Read every value below as a machine-learned estimate of what the stated method would give, not as a calculation or measurement. Some random noise has been added.

For the IrO2/Si(001) heterointerface hosting one Ge atom in place of a host Si atom (remark: an idealized interface), the minimum segregation energy (interface minus semiconductor interior, at the most favourable site) at the estimated r2SCAN level of theory is -0.1 eV.
With exchange and correlation described by estimated r2SCAN, the segregation energy (best interface site versus semiconductor bulk, negative values favour pile-up) for substitutional P at the interface of Gd3Si5 on Ge(110) (remark: an idealized interface) is -1.83 eV.
The best-site segregation energy that estimated r2SCAN assigns to one Sc atom in an interstitial position placed at the V3Pd-on-Si(110) interface (remark: an idealized interface) is -2.4 eV.
In this work, the dopant segregation energy (positive if the dopant prefers the semiconductor interior to every interface site) for an interface between V3B2 (relaxed from COD 1510850) and Si(111) containing substitutional C on the Si site (remark: an idealized interface) at the estimated r2SCAN level is about -0.83 eV.
